Within ML-r2SCAN+rVV10, CdInBS4 (I-4, tetragonal) is found to have a predicted bandgap of 2.4 eV.
amorphous P3Te50Se47 was studied in ML-r2SCAN with HSE06's shift (remark: a learned potential made the glass; this method failed a lab check), where its predicted Tauc optical gap equals 0.7 eV.
the rock-salt lithium fluoride (100)/tetragonal copper gallium diselenide (110) heterointerface was studied in ML-r2SCAN+rVV10 with HSE06 band edges, where its hole barrier from LiF into CuGaSe2 equals -5.0 eV.
Within ML-r2SCAN+D3, amorphous Sb21Ge20S59 (remark: a learned potential made the glass) is found to have a ΔE_form of -0.2 eV per atom.
Within ML-r2SCAN meta-GGA, Ca3Au8Sn (R3m, rhombohedral) is found to have a plasma frequency of 3.2 eV.
a (103)-oriented Y3Bi2Te surface (I4/mmm, tetragonal) was studied in ML-r2SCAN+rVV10, where its surface energy γ equals 0.7 J/m^2.
Within ML-r2SCAN meta-GGA, HfBe8Sn7As16 (I-4) is found to have a shear modulus of elasticity of 43 GPa.
The Ca–Cu antisite pair in Ca2Cu3O8 (C2/m, monoclinic) (charge: 0) was studied in ML-r2SCAN meta-GGA, where its antisite pair formation energy (nearby sites) equals 2.3 eV.
SrRhCuSb2 (P4/nmm, tetragonal) was studied in ML-r2SCAN meta-GGA, where its shear modulus of elasticity equals 30 GPa.
a (01-11)-oriented Y2Fe3Sn surface (P-3m1, trigonal) was studied in ML-DFT (PBEsol), where its work function Φ equals 3.3 eV.
LiNi2Rh3O2F8 (Cc, monoclinic) was studied in ML-r2SCAN+U, where its predicted bandgap equals 0.8 eV.
MgMnSe2 (P-4m2, tetragonal) was studied in ML-r2SCAN+rVV10 (remark: without LO-TO splitting), where its maximum zone-center phonon frequency (no LO-TO splitting) equals 290 cm^-1.
Within ML-r2SCAN meta-GGA, Cr8C (I4/mmm, tetragonal) is found to have a predicted bandgap of 0.0 eV.
Cs2SrHgF6 (Fm-3m, cubic) was studied in ML-r2SCAN meta-GGA, where its enthalpy of formation equals -3.0 eV per atom.
Within ML-DFT (PBEsol), Ba3MgGa3 (P63/mmc, hexagonal) is found to have an intrinsic resistivity at 300 K of 150 μΩ cm.
Within ML-r2SCAN meta-GGA, K3Li4Pb2AuO7 (P-3m1) (at 300 K) is found to have a κL (isotopically pure) of 1.9 W m⁻¹ K⁻¹.